Surrogate-model predictions

[ML-r2SCAN] SrTiO3 [I4/mcm], Ni_int carrying total charge +2, tetragonal: migration barrier = 1.94 eV
[surrogate HSE06] rutile GeO2 [P42/mnm], Al on Ge's site next to Mg on Ge's site: stabilization energy of the pair in Al_Ge(-1) + Mg_Ge(-2) → Al_Ge–Mg_Ge(-3) = -0.84 eV
[surrogate HSE06] β-Ga2O3, complex of tungsten replacing a gallium atom and substitutional zirconium on the gallium sublattice: pair binding energy at total charge +1 = 0.08 eV
[ML-estimated HSE06] LiTaO3 [R3c], Hf migration by the interstitial mechanism, rhombohedral, charge +2: migration barrier = 2 eV